Ag$_7$NbS$_6$ (P1), sulfur-on-silver antisite defect, in the growth that favours it most; ML-r²SCAN+rVV10 with HSE06 band edges (remark: further charges may be stable); formation energy (E$_F$ = E$_g$/2): 1.20 eV